Estimated by a model fitted to DFT

Nb3Si2(110) on LaScO3(100)
functional: ML-predicted r2SCAN+rVV10
remark: this method failed a lab check: work of separation
work of separation: 2.08 J/m²

Cr(110) on top of TiC(110) (rock salt structure)
functional: ML-predicted r2SCAN+rVV10
remark: this method has passed no lab check, and failed one on pairs that react
work of separation: 4.75 J/m²

hexagonal Co(10-11) on Ca2AsI(10-14)
functional: ML-predicted r2SCAN+rVV10
remark: this method failed a lab check: work of separation
work of separation: 1.5 J/m²

CaCrO4(110) on Na3Sb(10-10)
functional: ML-predicted r2SCAN+rVV10
work of separation: 0.63 J/m²

Cu(111) on Mg2Sn(110)
functional: ML-predicted r2SCAN+rVV10
remark: this method failed a lab check: work of separation
work of separation: 1.97 J/m²

Ba2Nb5O9(001) on SrTiO3(110)
functional: ML-predicted r2SCAN+rVV10
remark: this method failed a lab check: work of separation
work of separation: 1.13 J/m²

TiSb2(112) on CrB4(001)
functional: ML-predicted r2SCAN+rVV10
work of separation: 2.58 J/m²

LuN(100) on cubic GaN(110)
functional: ML-predicted r2SCAN+rVV10
work of separation: 1.14 J/m²